Neural-network predictions for real and hypothetical materials.

Task: estimate the ML-r2SCAN+rVV10 result for a Tl(0001) coating on Nb<sub>2</sub>O<sub>5</sub>(100) (B-type pentoxide type) (remark: this method failed a lab check).
Answer: work of separation 0.5 J/m²

Task: estimate the ML-r2SCAN+rVV10 result for a Zn(0001) coating on MoSi<sub>2</sub>(101) (molybdenum disilicide type) (remark: this method failed a lab check).
Answer: work of separation 1.8 J/m²